Q: What does ML-r²SCAN give for Mn13Y7Ge16 [Cmcm]?
A: The permittivity at 633 nm (ε2) is 19.7.

Task: estimate the ML-r²SCAN result for InZr4Se3 [Cmmm].
Answer: permittivity at 633 nm (ε2) 16.8

Q: What does ML-r²SCAN give for Fe2MoTa [P4/mmm]?
A: The permittivity at 633 nm (ε2) is 24.9.

Task: estimate the ML-r²SCAN result for Sn2Ag6Cu [P42/mnm].
Answer: permittivity at 633 nm (ε2) 16.1

Task: estimate the ML-r²SCAN result for Y2Au3 [P4/mbm].
Answer: permittivity at 633 nm (ε2) 11.3

Q: What does ML-r²SCAN give for La7Au5 [C2/m]?
A: The permittivity at 633 nm (ε2) is 16.6.

Q: What does ML-r²SCAN give for ThLaNi4Ir2 [P-6]?
A: The permittivity at 633 nm (ε2) is 26.0.

Q: What does ML-r²SCAN give for Al3SnRh4Sr2 [P-4m2]?
A: The permittivity at 633 nm (ε2) is 15.9.

Task: estimate the ML-r²SCAN result for TiS [P-6m2].
Answer: permittivity at 633 nm (ε2) 21.8

Q: What does ML-r²SCAN+rVV10 give for Ba2PdAu3In4 [C2/m]?
A: The permittivity at 633 nm (ε2) is 14.6.

Task: estimate the ML-r²SCAN result for La2TiIr3P4 [P-4m2].
Answer: permittivity at 633 nm (ε2) 14.6

Task: estimate the ML-r²SCAN result for Y4SiSe3 [P6/mmm].
Answer: permittivity at 633 nm (ε2) 6.0

Q: What does ML-r²SCAN give for Nb4CP2 [P-62m]?
A: The permittivity at 633 nm (ε2) is 25.3.

Task: estimate the ML-r²SCAN result for InRuY2Si [P4/mmm].
Answer: permittivity at 633 nm (ε2) 19.5

Q: What does ML-r²SCAN give for O2Ni2Pt [P4/mbm]?
A: The permittivity at 633 nm (ε2) is 12.8.

Q: What does ML-r²SCAN give for Nb5Mg [Cmmm]?
A: The permittivity at 633 nm (ε2) is 24.6.

Q: What does ML-r²SCAN give for Pd10Hg2Zn3Al2Zr3 [P4/mmm]?
A: The permittivity at 633 nm (ε2) is 16.6.

Q: What does ML-r²SCAN give for Hf5Mg3 [Pmm2]?
A: The permittivity at 633 nm (ε2) is 24.2.

Task: estimate the ML-r²SCAN result for Bi5Cu6Ca3 [Immm].
Answer: permittivity at 633 nm (ε2) 20.6

Q: What does ML-r²SCAN give for Nd4Si2N [I4/mmm]?
A: The permittivity at 633 nm (ε2) is 15.1.

Task: estimate the ML-r²SCAN result for PtScY [Pnma].
Answer: permittivity at 633 nm (ε2) 16.1

Q: What does ML-r²SCAN give for SnPtTi [P-62m]?
A: The permittivity at 633 nm (ε2) is 24.9.

Q: What does ML-r²SCAN give for Sr5Bi [Cmmm]?
A: The permittivity at 633 nm (ε2) is 9.9.

Task: estimate the ML-r²SCAN result for Ni2ZrLaSb2 [P-3m1].
Answer: permittivity at 633 nm (ε2) 14.8

Q: What does ML-r²SCAN give for NbPd3 [Pm-3m]?
A: The permittivity at 633 nm (ε2) is 35.2.

Q: What does ML-r²SCAN give for IrPtGaMg [P-4m2]?
A: The permittivity at 633 nm (ε2) is 18.4.

Q: What does ML-r²SCAN give for Pd2Sr2Si3 [Cmcm]?
A: The permittivity at 633 nm (ε2) is 12.7.

Q: What does ML-r²SCAN give for AuSc3Sr2Ba3 [Fm-3m]?
A: The permittivity at 633 nm (ε2) is 10.7.

Q: What does ML-r²SCAN give for Zn4Au3Cu4 [Immm]?
A: The permittivity at 633 nm (ε2) is 4.9.

Task: estimate the ML-r²SCAN result for Sr8Mg7Si8Sb16Pd [Imm2].
Answer: permittivity at 633 nm (ε2) 10.0

Q: What does ML-r²SCAN give for MgMnFe2 [P4mm]?
A: The permittivity at 633 nm (ε2) is 20.4.

Task: estimate the ML-r²SCAN+rVV10 result for Bi10Te3 [R-3m].
Answer: permittivity at 633 nm (ε2) 48.3